Rough figures, taken from calculations and perturbed at random

crystal & space group & case & theory & binding energy (positive if they attract) (Al_Hf(0) + Sn_Hf(0) → Al_Hf–Sn_Hf(0)) [eV] \\
\hline
monoclinic HfO2 & P21/c & Al_Hf-Sn_Hf complex & approximate HSE06 & 0.01 \\